formula, functional, remark, result
amorphous Si0.74Sc0.22Ti0.04Ox, ML-HSE, a learned potential made the glass, predicted E_gap (incl. tail states) 5.19 eV
"amorphous Si–Sb–Te–Se–S (34 at.% Si, 9 at.% Sb, 6 at.% Te, 9 at.% Se and 42 at.% S)", ML-HSE, a learned potential made the glass, predicted electronic band gap ignoring tail states 2.62 eV
"amorphous Ge–Si–Se–S (10 at.% Ge, 6 at.% Si, 56 at.% Se and 28 at.% S)", ML-HSE, a learned potential made the glass, predicted electronic band gap ignoring tail states 2.60 eV
amorphous SiTiLaAlOx (Si:Ti:La:Al = 88:6:4:2), ML-HSE, a learned potential made the glass, predicted E_gap (incl. tail states) 5.26 eV
"amorphous Tl–Sb–Se (31 at.% Tl, 20 at.% Sb and 49 at.% Se)", ML-HSE, a learned potential made the glass, predicted electronic band gap ignoring tail states 1.78 eV
amorphous Ga88Sr12 oxide, ML-HSE, a learned potential made the glass, predicted E_gap (incl. tail states) 4.16 eV
"amorphous Mg-Si-Ta-Ti-O-N (cation ratio Mg:Si:Ta:Ti = 54:22:15:9, N/(N+O) = 0.4)", ML-r²SCAN, a learned potential made the glass, predicted E_gap (incl. tail states) 2.59 eV
"amorphous Ge–As–Te–Se (23 at.% Ge, 30 at.% As, 17 at.% Te and 30 at.% Se)", ML-HSE, a learned potential made the glass, predicted electronic band gap ignoring tail states 1.68 eV
"amorphous Ga–Si–Te–Se (11 at.% Ga, 6 at.% Si, 32 at.% Te and 51 at.% Se)", ML-HSE, a learned potential made the glass, predicted electronic band gap ignoring tail states 1.58 eV
amorphous Ag77Si17Sc3Ti3 oxide, ML-HSE, a learned potential made the glass, predicted E_gap (incl. tail states) 3.10 eV
amorphous Sb36Sn20Si10Se34, ML-r2SCAN+D3, a learned potential made the glass, predicted electronic band gap ignoring tail states 1.23 eV
amorphous La0.55Sc0.4Si0.05Ox, ML-HSE, a learned potential made the glass, predicted E_gap (incl. tail states) 4.95 eV
"amorphous Si–As–S (12 at.% Si, 33 at.% As and 55 at.% S)", ML-r2SCAN+D3, a learned potential made the glass, predicted electronic band gap ignoring tail states 2.23 eV
amorphous As oxynitride with 28% N, ML-r²SCAN, a learned potential made the glass, predicted E_gap (incl. tail states) 2.41 eV
amorphous Sc0.36Ge0.35La0.29Ox, ML-r²SCAN, a learned potential made the glass, predicted E_gap (incl. tail states) 4.03 eV
"amorphous Si-La-Ti-O-N (cation ratio Si:La:Ti = 54:38:8, N/(N+O) = 0.1)", ML-r²SCAN, a learned potential made the glass, predicted E_gap (incl. tail states) 3.05 eV